# Predictions of a model fitted to DFT for materials that may not exist

ML-r2SCAN predicts that amorphous Sb56Ga44 oxide (remark: a learned potential made the glass) has a static dielectric constant of 13.4.
ML-r2SCAN predicts that Se<sub>0.44</sub>As<sub>0.35</sub>V<sub>0.21</sub> glass (remark: a learned potential made the glass) has a static dielectric constant of 14.3.
ML-r2SCAN predicts that amorphous Hf69Al17Zr14 oxide (remark: a learned potential made the glass) has a static dielectric constant of 18.3.
ML-r2SCAN gives Se<sub>0.63</sub>Ge<sub>0.22</sub>As<sub>0.15</sub> glass (remark: a learned potential made the glass) a static dielectric constant of 8.9.
ML-r2SCAN gives Zn<sub>0.72</sub>Ga<sub>0.16</sub>Si<sub>0.12</sub>O<sub>1.2</sub> glass (remark: a learned potential made the glass) a static dielectric constant of 11.1.
ML-r2SCAN predicts that Ge<sub>0.5</sub>In<sub>0.35</sub>Si<sub>0.15</sub> glass (remark: a learned potential made the glass) has a static dielectric constant of 24.2.
ML-r2SCAN predicts that Sn<sub>0.51</sub>La<sub>0.44</sub>Hf<sub>0.05</sub>O<sub>1.78</sub> glass (remark: a learned potential made the glass) has a static dielectric constant of 18.8.
ML-r2SCAN predicts that amorphous Zr54La46 oxynitride with 14% N (remark: a learned potential made the glass) has a static dielectric constant of 25.8.
ML-r2SCAN gives SnZnInO<sub>x</sub> glass (Sn:Zn:In = 60:29:11) (remark: a learned potential made the glass) a static dielectric constant of 14.8.
ML-r2SCAN predicts that Y<sub>0.48</sub>Hf<sub>0.23</sub>Al<sub>0.17</sub>Si<sub>0.12</sub>O<sub>1.68</sub> glass (remark: a learned potential made the glass) has a static dielectric constant of 15.3.
ML-r2SCAN predicts that Se<sub>0.64</sub>Y<sub>0.22</sub>Te<sub>0.14</sub> glass (remark: a learned potential made the glass) has a static dielectric constant of 19.3.
ML-r2SCAN predicts that La<sub>0.57</sub>W<sub>0.23</sub>In<sub>0.2</sub>O<sub>1.85</sub> glass (remark: a learned potential made the glass) has a static dielectric constant of 20.6.
ML-r2SCAN predicts that amorphous Co69Mg22Zr9 oxide (remark: a learned potential made the glass) has a static dielectric constant of 14.0.
ML-r2SCAN gives hafnium zirconium silicon oxynitride glass (Hf<sub>0.58</sub>Zr<sub>0.31</sub>Si<sub>0.11</sub>O<sub>1.217</sub>N<sub>0.522</sub>) (remark: a learned potential made the glass) a static dielectric constant of 22.2.
ML-r2SCAN predicts that Si<sub>0.54</sub>Ta<sub>0.27</sub>W<sub>0.19</sub>O<sub>2.32</sub> glass (remark: a learned potential made the glass) has a static dielectric constant of 7.38.
ML-r2SCAN gives Ti<sub>0.62</sub>Zr<sub>0.3</sub>Al<sub>0.08</sub>O<sub>1.96</sub> glass (remark: a learned potential made the glass) a static dielectric constant of 26.2.
ML-r2SCAN gives amorphous Si75Mg25 oxide (remark: a learned potential made the glass) a static dielectric constant of 5.16.
ML-r2SCAN gives amorphous Al53Ta47 oxide (remark: a learned potential made the glass) a static dielectric constant of 12.3.
ML-r2SCAN gives amorphous Al38Li32Zr30 oxide (remark: a learned potential made the glass) a static dielectric constant of 13.0.
ML-r2SCAN predicts that silicon aluminum lanthanum boron oxynitride glass (Si<sub>0.4</sub>Al<sub>0.25</sub>La<sub>0.21</sub>B<sub>0.14</sub>O<sub>0.904</sub>N<sub>0.531</sub>) (remark: a learned potential made the glass) has a static dielectric constant of 11.2.
ML-r2SCAN gives Al<sub>0.39</sub>Hf<sub>0.33</sub>Nb<sub>0.28</sub>O<sub>1.94</sub> glass (remark: a learned potential made the glass) a static dielectric constant of 15.8.
ML-r2SCAN predicts that lutetium germanium oxynitride glass (Lu<sub>0.9</sub>Ge<sub>0.1</sub>O<sub>0.926</sub>N<sub>0.416</sub>) (remark: a learned potential made the glass) has a static dielectric constant of 17.2.
ML-r2SCAN predicts that tantalum oxynitride glass (TaO<sub>1.073</sub>N<sub>0.951</sub>) (remark: a learned potential made the glass) has a static dielectric constant of 25.8.
ML-r2SCAN gives amorphous Si65Al15B13Y7 oxide (remark: a learned potential made the glass) a static dielectric constant of 4.89.